ML-r2SCAN, averaged at 300 K, over all directions gives tetragonal Ba3La2S6 (I4/mmm) a mean hole mass of 1.17 mₑ.
ML-r2SCAN+rVV10 predicts that tetragonal C6H10AuCl (P41) has a predicted band gap of 3.99 eV.
ML-r²SCAN gives a neutral Se vacancy in KRbHf10Se16 (C2/m) (Se-rich) a formation energy of 4.02 eV.
ML-HSE06 gives N(O) in rhombohedral Ba2Zr7O16 (R-3) (remark: further charges may be stable) a transition level above valence band (+1/0) of 1.80 eV.
ML-r2SCAN+U+rVV10 gives the cubic MgCdCr4O8(111) surface (F-43m) a surface energy of 2.11 J/m².
ML-r2SCAN+rVV10 gives tetragonal Pr8O7Br8 (P-4m2) an electron effective mass of 1.16 electron masses.
ML-r²SCAN gives Ni2SnB (Pbcm) a shear modulus of 66 GPa.
ML-r²SCAN predicts that trigonal Ti2NbTe6 (P-31m) has a shear modulus of 16.5 GPa.